Surrogate-model predictions

formula & functional & remark & work of separation [J m-2] \\
\hline
F-43m BP(110) on P-3m1 HfSe2(0001) & ML-predicted r2SCAN+rVV10 & - & 0.27 \\
Fd-3m NdPt2(110) on Pm-3m TmMg(110) & ML-predicted r2SCAN+rVV10 & - & 3.36 \\
P6₃/mcm Hf₅Al₃N (10-10) on P6₃/mcm Sc₅Ge₃ (10-10) & ML-predicted r2SCAN+rVV10 & - & 3.79 \\
Pm-3m SrHg (110) on Pm-3m VIr₃ (100) & ML-predicted r2SCAN+rVV10 & - & 2.82 \\
Pm-3m SrMg (110) on P6₃/m Ba₄Ta₂O₉ (0001) & ML-predicted r2SCAN+rVV10 & this method failed a lab check: work of separation & 0.93 \\
P6₃/mmc PtSb (10-10) on C2/m Nb₂Se (100) & ML-predicted r2SCAN+rVV10 & - & 1.35 \\
Hf (0001)/SrSnO₃ (001) (orthorhombic perovskite structure) interface & ML-predicted r2SCAN+rVV10 & this method failed a lab check: a work of adhesion's change between two substrates & 4.68 \\
Im-3m W (110) on C2/m Ta₂Te₃ (20-1) & ML-predicted r2SCAN+rVV10 & - & 1.44 \\
P-3m1 SiTe₂ (0001) on F-43m ScPtSb (110) & ML-predicted r2SCAN+rVV10 & this method failed a lab check: work of separation & 0.94 \\
Pm-3m NbIr₃ (110) on Pnma LaGaO₃ (001) & ML-predicted r2SCAN+rVV10 & this method failed a lab check: work of separation & 2.46 \\
Im-3m Mo (110) on R-3c InF₃ (10-11) & ML-predicted r2SCAN+rVV10 & this method failed a lab check: work of separation & 2.23 \\
P6/mmm AlB₂ (10-11) on P6₃/mmc Li₃P (10-10) & ML-predicted r2SCAN+rVV10 & this method failed a lab check: work of separation & 0.82 \\
P6₃/mmc Ti₂AlC (0001) on 6H SiC (10-10) & ML-predicted r2SCAN+rVV10 & this method failed a lab check: work of separation & 4.8 \\
Fm-3m Li₂S (110) on Pmc2₁ InGaN₂ (100) [wurtzite (11-20)] & ML-predicted r2SCAN+rVV10 & - & 0.9 \\
P63/mmc Cr2AlC(0001) on P21/c MoO2(10-1) & ML-predicted r2SCAN+rVV10 & - & 3.63 \\
P6₃/mmc Ti (10-10) on Fm-3m Cu (111) & ML-predicted r2SCAN+rVV10 & - & 3.81 \\
Im-3m Ta(100) on F-43m TbNiSb(110) & ML-predicted r2SCAN+rVV10 & this method failed a lab check: work of separation & 3.09 \\
I4/mcm Pt₃Ge (112) on Pna2₁ MgGeN₂ (010) & ML-predicted r2SCAN+rVV10 & this method failed a lab check: work of separation & 2.29 \\
F-43m CuBr (110) on P4/nmm PrOCl (001) & ML-predicted r2SCAN+rVV10 & - & 0.21 \\
P42/mnm MoO2(100) on Pbcm PbO(100) & ML-predicted r2SCAN+rVV10 & this method failed a lab check: work of separation & 0.5 \\
Fm-3m Ir(111) on P63/mmc SrCuAs(0001) & ML-predicted r2SCAN+rVV10 & this method failed a lab check: work of separation & 1.64 \\
I-42m V₃S (100) on P4/nmm NdOCl (001) & ML-predicted r2SCAN+rVV10 & this method failed a lab check: work of separation & 0.88 \\
Pmmn RuB₂ (110) on F-43m GaN (110) & ML-predicted r2SCAN+rVV10 & this method failed a lab check: work of separation & 2.76 \\
P6₃/mmc Ti₂AlN (0001) on Pnma BaCu₂S₂ (101) & ML-predicted r2SCAN+rVV10 & this method failed a lab check: work of separation & 3.02 \\